Formula & Symmetry & Method & Shear modulus G [GPa] \\
\hline
Sc-Cu-Sn-Ir compound Sc$_2$Cu$_{16}$Sn$_4$Ir & #225 & ML-DFT (r2SCAN) & 50 \\